Estimated by a model fitted to DFT

P63/mmc Lu(10-11) on Pnma ThS2(001); ML-r2SCAN+rVV10 (remark: this method failed a lab check: work of separation); interfacial work of separation 2.19 J/m²